Y2Cu2O5 (Pnma) (at 300 K) was studied in ML-r²SCAN, where its mode-heat-capacity-weighted average anharmonic linewidth as a percentage of frequency equals 2.1.